Surrogate-model predictions

{"compound": "hexagonal La2O3", "system": "nearest-neighbour configuration of Ni occupying one La site and Al on the La sublattice", "method": "estimated HSE06", "energy gain upon Al_La(0) + Ni_La(+1) → Al_La–Ni_La(+1) [eV]": 0.38}
{"compound": "monoclinic ZrO2", "system": "single Y atom replacing Zr with substitutional Ba on the Zr site as its nearest neighbour", "method": "ML-estimated HSE06", "reaction energy gain for Ba_Zr(+2) + Y_Zr(0) → Ba_Zr–Y_Zr(+2) [eV]": 0.42}
{"compound": "h-BN", "space_group": "P63/mmc", "system": "Sn at a site normally held by B with the Mg-on-B substitution as its nearest neighbour", "method": "ML-predicted HSE06", "binding energy (positive if they attract) (between neutral defects) [eV]": 3.18}
{"compound": "α-quartz SiO2", "system": "Ag on Si's site next to Zr on Si's site", "method": "ML-HSE06", "binding energy (positive if they attract) (Fermi level at the valence band's top) [eV]": 0.69}
{"compound": "C", "system": "0 state of interstitial Ag, diamond-cubic", "method": "surrogate HSE06", "diffusion barrier [eV]": 1.91}
{"compound": "TiC", "system": "Ru substituting C and migrating via a C vacancy, rock-salt", "method": "surrogate r2SCAN", "migration barrier [eV]": 4.91}
{"compound": "rutile (TiO2)", "system": "complex of the Zn_Ti substitutional defect and substitutional In on the Ti site at nearest-neighbour separation", "method": "ML-estimated HSE06", "remark": "shallow levels aren't counted", "ε(-1/-3) above the valence band maximum [eV]": 0.78}
{"compound": "w-AlN", "system": "Sn on the Al sublattice and Hf substituting for Al on neighbouring sites", "method": "estimated HSE06", "remark": "shallow levels aren't counted", "+2/0 charge-state transition energy above the VBM [eV]": 3.67}
{"compound": "Hf0.5Zr0.5O2 in hafnia's polar orthorhombic form, with Hf and Zr in alternate (001) planes", "system": "one Ga atom in place of a host Hf atom immediately neighbouring an extra F atom between lattice sites", "method": "estimated HSE06", "E_B (neutral) [eV]": 1.23}
{"compound": "ZnS", "system": "diffusing Mo interstitials in the +3 charge state, zinc-blende", "method": "ML-predicted r2SCAN", "migration barrier [eV]": 1.42}
{"compound": "monoclinic HfO2", "system": "Be on Hf's site next to interstitial H", "method": "ML-predicted HSE06", "binding energy (positive if they attract) (Be_Hf(-2) + H_i(+1) → Be_Hf–H_i(-1)) [eV]": 1.56}
{"compound": "α-Al2O3", "system": "nearest-neighbour pair of Be substituting for Al and one Be atom in place of a host Al atom", "method": "ML-HSE06", "Fermi-level-dependent binding energy at the valence band's top [eV]": -0.02}
{"compound": "CuAu-I ordered InGaAs2", "space_group": "P-4m2", "system": "complex of a single C interstitial and the O-on-As substitution at nearest-neighbour separation, an ordered alloy", "method": "surrogate HSE06", "neutral-state association energy [eV]": 1.14}
{"compound": "TaC", "system": "Mg_Ta–V_Ta pair, rock-salt", "method": "estimated r2SCAN", "migration barrier [eV]": 4.78}
{"compound": "4H-SiC", "system": "nearest-neighbour pair of one Ga atom in place of a host Si atom and Hf occupying one C site", "method": "ML-HSE06", "pair binding energy at total charge +1 [eV]": 1.59}
{"compound": "Y2O3", "system": "S interstitial, q = +2, bixbyite", "method": "surrogate r2SCAN", "migration energy [eV]": 1.61}
{"compound": "HfSiO4", "space_group": "I41/amd", "system": "nearest-neighbour configuration of a single Sc atom replacing Si and an extra H atom between lattice sites", "method": "ML-HSE06", "energy lowering upon pairing, Sc_Si(-1) + H_i(+1) → Sc_Si–H_i(0) [eV]": 0.84}
{"compound": "InGaZnO4", "space_group": "P2/m", "system": "Te on O's site next to interstitial N, an ordered alloy", "method": "ML-HSE06", "remark": "shallow levels aren't counted", "(+3/+2) level measured from the valence band maximum [eV]": 1.02}
{"compound": "wurtzite GaN", "space_group": "P63mc", "system": "extra, interstitial O atom beside an extra, interstitial C atom", "method": "ML-HSE06", "remark": "shallow levels aren't counted", "transition level above valence band (0/-2) [eV]": 2.96}
{"compound": "ZrSiO4", "space_group": "I41/amd", "system": "W_Si-Zr_i pair", "method": "ML-predicted HSE06", "fixed-charge binding energy for W_Si(+1) + Zr_i(+2) → W_Si–Zr_i(+3) [eV]": 0.67}
{"compound": "alpha-SnO", "space_group": "P4/nmm", "system": "Ta on Sn's site next to interstitial H", "method": "ML-estimated HSE06", "pair binding energy (Ta_Sn(+1) + H_i(+1) → Ta_Sn–H_i(+2)) [eV]": -0.14}
{"compound": "rutile GeO2", "system": "Sb in interstitial configuration [+3]", "method": "ML-HSE06", "activation energy for migration [eV]": 1.67}
{"compound": "wurtzite BeO", "system": "Sr replacing a Be atom beside Sc substituting for Be", "method": "estimated HSE06", "binding energy of the neutral pair [eV]": 0.54}
{"compound": "bixbyite Sc2O3", "system": "substitutional iron on the scandium sublattice next to a Zn_Sc substitution", "method": "ML-predicted HSE06", "remark": "shallow levels aren't counted", "ε(+3/+2) above the valence band maximum [eV]": 0.14}
{"compound": "wurtzite ZnO", "space_group": "P63mc", "system": "nearest-neighbour configuration of a single Ca atom replacing Zn and a single C atom replacing O", "method": "ML-predicted HSE06", "neutral binding energy [eV]": -0.28}
{"compound": "bulk 2H-WSe2", "system": "nearest-neighbor pair of a missing selenium atom and substitutional titanium on the tungsten sublattice", "method": "surrogate HSE06", "charge-conserving binding energy for Ti_W(-2) + v_Se(0) → Ti_W–v_Se(-2) [eV]": 0.22}
{"compound": "bixbyite In2O3", "space_group": "Ia-3", "system": "Zn replacing an In atom paired with a V_In vacancy", "method": "ML-predicted HSE06", "binding energy (Fermi level at the host's own trapped hole's level) [eV]": 0.91}
{"compound": "diamond cubic Si", "system": "interstitial hydrogen adjacent to interstitial vanadium", "method": "surrogate HSE06 hybrid DFT", "complex binding energy (H_i^0 + vanadium_i^+ ⇌ (H_i-vanadium_i)^+, positive means attraction) [eV]": 1.86}
{"compound": "zinc-blende CdTe", "system": "Si at a site normally held by Cd in the first coordination shell of substitutional As on the Te site", "method": "ML-HSE06", "equilibrium binding energy at mid-gap [eV]": 0.96}
{"compound": "2H-MoS2", "space_group": "P63/mmc", "system": "nearest-neighbor pair of germanium substituting for molybdenum and bromine in place of one sulfur atom", "method": "surrogate HSE06", "binding energy at E_F = mid-gap [eV]": 1.03}
{"compound": "β-Si3N4", "space_group": "P63/m", "system": "extra, interstitial K atom beside Zn on the Si site", "method": "ML-predicted HSE06", "remark": "shallow levels aren't counted", "(0/-1) level measured from the valence band maximum [eV]": 0.89}
{"compound": "zinc-blende GaP", "system": "Hf on Ga's site next to O on P's site", "method": "surrogate HSE06", "binding energy evaluated at the conduction band's bottom [eV]": 1.28}